Rough figures, taken from calculations and perturbed at random.

Checked the approximate r²SCAN (VASP, relaxed) segregation energy relative to the bulk for the boron dopant replacing silicon at site 1 of atomic plane 3 (coordinated by 4 Si) at the interface between silicon and amorphous Ni$_{0.50}$Si$_{0.50}$, sample 1 and got -0.46 eV.
For a system consisting of substitutional Ga on Ge site 11 (8 Ti and 1 Ge neighbors) in the film of the amorphous Ti$_{0.50}$Ge$_{0.50}$/Ge contact (sample 1), the approximate HSE06+SOC segregation energy relative to the bulk is 0.3 eV.
The approximate r²SCAN (VASP, relaxed) result for the segregation energy relative to the bulk of the boron dopant replacing silicon at site 1 of atomic plane 3 (coordinated by 4 Si) at the interface between silicon and amorphous Ti$_{0.33}$Si$_{0.67}$, sample 3 is about -0.2 eV.
Approximate HSE06+SOC | the Sb-for-Si substitution in layer 5 of wide a-Ti$_{0.50}$(Si,Ge)0.50/Si$_{0.5}$Ge$_{0.5}$ interface sample 3 (site 1, NN: 3 Ge + 1 Si) | segregation energy relative to the bulk | -1.0 eV
For the segregation energy relative to the bulk of P_Si at the a-Ti$_{0.50}$(Si,Ge)0.50/Si$_{0.5}$Ge$_{0.5}$ contact (sample 9, plane 3, site 1, neighbours: 2 Ge, 2 Si), approximate HSE06+SOC yields -0.58 eV.
